Machine-learning estimates, not calculations

compound  functional  remark  interfacial work of separation [J/m2]
stannite Cu₂CdGeTe₄ (001)/tetragonal LaOBr (001) interface  ML-predicted r²SCAN+rVV10  -  0.34
α-Ti₃SiC₂ (0001)/orthorhombic perovskite NaMgF₃ (010) interface  ML-predicted r²SCAN+rVV10  this method failed a lab check: work of separation  1.17
cubic TiIr₃ (111)/cubic Na₂Se (111) interface  ML-predicted r²SCAN+rVV10  this method failed a lab check: work of separation  0.8
Chevrel-phase Mo₃Te₄ (101̄1)/cubic ThN (110) interface  ML-predicted r²SCAN+rVV10  -  1.73
tetragonal ZrAl₃ (001)/hexagonal VP (101̄0) interface  ML-predicted r²SCAN+rVV10  -  2.59
tetragonal SrTiN₂ (001)/cubic TiCoSb (110) interface  ML-predicted r²SCAN+rVV10  -  0.83
tetragonal Zr₂Ni (110)/tetragonal Si₃Ge (210) [diamond structure (310)] interface  ML-predicted r²SCAN+rVV10  this method failed a lab check: work of separation  3.86
F-43m ZnSe(100) on P4/nmm NdSF(001)  ML-predicted r²SCAN+rVV10  -  0.87
tetragonal InBi (102)/orthorhombic TiSi (110) interface  ML-predicted r²SCAN+rVV10  -  1.29
tetragonal CoGa₃ (001)/cubic Sc₃InN (100) interface  ML-predicted r²SCAN+rVV10  -  2.96
cubic Cu₃Au (100)/hexagonal GaN (112̄0) interface  ML-predicted r²SCAN+rVV10  this method failed a lab check: work of separation  2.08
cubic Pd₃Sn (111)/orthorhombic MgTi₂O₅ (001) interface  ML-predicted r²SCAN+rVV10  this method failed a lab check: work of separation  0.86
Al3Sc(111) on CoSi2(110) (fluorite structure)  ML-predicted r²SCAN+rVV10  this method has passed no lab check, and failed one on pairs that react  2.78
orthorhombic HfSi (001)/cubic Ba₃SnO (111) interface  ML-predicted r²SCAN+rVV10  -  1.94
L12 VRh₃ (110)/bcc W (100) interface  ML-predicted r²SCAN+rVV10  -  5.83
AlB2-type YSi₂ (101̄0)/orthorhombic Bi₂SiO₅ (100) interface  ML-predicted r²SCAN+rVV10  this method failed a lab check: work of separation  1.86
NiAl (110)/BaO (110)  ML-predicted r²SCAN+rVV10  this method failed a lab check: a work of adhesion's change between two substrates  1.32
Au (111)/N-ended Ta₂N (0001)  ML-predicted r²SCAN+rVV10  this method has passed no lab check, and failed one on pairs that react  1.33
Ce(001) on In2O3(11−20) (corundum structure)  ML-predicted r²SCAN+rVV10  this method failed a lab check: a work of adhesion's change between two substrates  3.78
trigonal Sc₂C (0001)/rhombohedral CaPtF₆ (011̄2) interface  ML-predicted r²SCAN+rVV10  this method failed a lab check: work of separation  6.97
α-Cr₂O₃ (0001)/hexagonal BaAgSb (0001) interface  ML-predicted r²SCAN+rVV10  -  1.64
Fm-3m Na2Te(110) on Pnma ScAlO3(001)  ML-predicted r²SCAN+rVV10  -  0.92
hexagonal Ru₇B₃ (0001)/rhombohedral SrSn₂As₂ (0001) interface  ML-predicted r²SCAN+rVV10  -  2.31
hcp Os (0001)/hexagonal Zr (101̄1) interface  ML-predicted r²SCAN+rVV10  -  5.2
Cmcm FeAl6(001) on I41/amd CaCrO4(100)  ML-predicted r²SCAN+rVV10  this method failed a lab check: work of separation  2.24
tetragonal BiOF (001)/orthorhombic Y₃TaO₇ (010) interface  ML-predicted r²SCAN+rVV10  -  0.97
C2/m AlNbO4(110) on P-4m2 HgCdTe2(100) [zincblende (110)]  ML-predicted r²SCAN+rVV10  -  0.38
Pnma Pt3Ge2(100) on R-3m SrCN2(11-20)  ML-predicted r²SCAN+rVV10  this method failed a lab check: work of separation  1.08
fcc Pb (111)/β-KBiS₂ (112̄0) interface  ML-predicted r²SCAN+rVV10  this method failed a lab check: work of separation  0.54
C2/m Nb2Se(001) on P213 PtAl(100)  ML-predicted r²SCAN+rVV10  -  1.53
cubic V₃Ge (100)/hexagonal TaSi₂ (101̄1) interface  ML-predicted r²SCAN+rVV10  -  3.94
hexagonal YB₂ (112̄0)/orthorhombic TlI (001) interface  ML-predicted r²SCAN+rVV10  this method failed a lab check: work of separation  0.96